ML-r2SCAN+rVV10 gives a Ni3Se2(10-11) (R32)/CaCd2P2(0001) (P-3m1) stack (remark: this method failed a lab check) a work of separation of 0.85 J/m². ML-r2SCAN+rVV10 with HSE06 band edges gives InAs(100) (F-43m) on a HfO2(010) (Pbca) substrate a valence offset (film less substrate) of 3.99 eV. ML-r2SCAN+rVV10 gives a film of Pb(111) on SrHfO3(001) (remark: this method failed a lab check) a work of separation of 0.59 J/m². ML-PBEsol predicts that the (001) surface of TiW2 (Cmcm) has a work function of 4.79 eV. an ML model of a dielectric-dependent hybrid with spin–orbit coupling gives the β-(AlxGa1−x)2O3 (x = 0.375)/β-Al0.75In0.5Ga0.75O3 heterojunction grown on β-AlIn0.5Ga0.5O3(010) (remark: this method failed a lab check) a hole barrier from the first layer into the second of 0.02 eV. an ML model of a dielectric-dependent hybrid with spin–orbit coupling gives the β-Al0.5In0.25Ga1.25O3/β-AlxIn1−xGaO3 (x = 0.5) heterojunction grown on β-Al0.25Ga1.75O3(010) (remark: this method failed a lab check) an electron barrier from the first layer into the second of -0.36 eV. ML-HSE06 predicts that Dy3O3Sb (C2/m) has an electronic permittivity of 7.49. ML-r²SCAN predicts that W5Si3 on CdS(000-1) has an interface energy of 1.32 J/m². ML-r²SCAN predicts that Li6Sn3Tl (P21/m) has a plasma frequency of 3.18 eV. ML-r2SCAN on a learned potential's paths gives vanadium diffusion via vacancies in vanadium (P6/mmm) (path: the easiest) a migration barrier of 0.39 eV. ML-r2SCAN+rVV10 predicts that amorphous Si63B37 at 2.726 g/cm³ (remark: a learned potential made the glass) has a Young's modulus of 176 GPa. ML-r²SCAN predicts that a (111) slab of FeO3Sc (Ibca) has an ionization energy of 5.56 eV.